Manganese substituting for germanium in GeO2 (space group P4_2/mnm, no. 136) (in the growth that favours it most) was studied in ML-r²SCAN with HSE06 band edges (remark: further charges may be stable), where its formation energy with Fermi level at valence band top (charge 0) equals 0.2 eV.